Values estimated by a neural network.

[ML-r2SCAN] Hg1 Li1 P1 S4 [I-4, #82]: static k value = 11.2
[ML-r2SCAN+rVV10] amorphous SiO2-MgO-SnO2-ZnO (18 mol% MgO, 11 mol% SnO2 and 6 mol% ZnO, balance SiO2) (remark: a learned potential made the glass): Young's modulus E = 78 GPa
[ML-r2SCAN+rVV10] Ba2 Mn1 S6 Zr1 [P2_1/c, #14]: predicted VBM–CBM gap = 0.45 eV
[ML-r2SCAN] Y6ZrMn2Ga9Sn12 [P-4m2]: predicted VBM–CBM gap = 0.00 eV
[ML-r2SCAN with HSE06's shift] amorphous Sn55Se27S13Te5 (remark: a learned potential made the glass; this method failed a lab check): predicted Tauc optical gap = 0.50 eV
[ML-r2SCAN+rVV10] Ti3Se2 (2L) (remark: this method failed a lab check): separation work = 0.464 J/m^2
[ML-r2SCAN+rVV10] amorphous Sb35Te38Se27 (remark: a learned potential made the glass): Young's modulus E = 20.4 GPa
[ML-r2SCAN with HSE06 band edges] Mg2La/Ge(001) interface (remark: this method failed a lab check): n-type Schottky barrier height = 0.30 eV
[ML-r2SCAN] amorphous SiO2–HfO2 dielectric stack incorporating a layer of Te–W–O with cation fractions of 50% Te and 50% W (remark: a learned potential made the glass; this method failed a lab check; the HfO2 is largely crystalline): Vt shift = -0.719 V
[ML-r2SCAN+rVV10] Ca1 O12 Sn3 Ta2 [C2/c, #15]: effective hole mass = 3.6 m_0
[ML-r2SCAN+rVV10] amorphous Sc0.67La0.33O0.96N0.36 (remark: a learned potential made the glass): density = 4.87 g/cm³
[ML-r2SCAN] Pd2 Pt1 Sr1 [R-3m, #166]: predicted VBM–CBM gap = 0.00 eV
[ML-r2SCAN] RuB2/Si(110) interface, with Mg segregated at the interface: interfacial energy = 0.81 J/m^2
[ML-DD-RSH-CAM] Li5 O5 Ta1 [C2/m, #12], W(Ta) defect (remark: further charges may be stable): (1+/0) defect level above the top of the valence band = 4.41 eV
[ML-RPBE] Hf3 O1 [R-3c, #167], (11-23) surface plane: ΔE_N (RPBE) = -3.07 eV
[ML-r2SCAN] Al2 Ge3 Ni7 S6 Se4 [Imm2, #44]: incompressibility = 89 GPa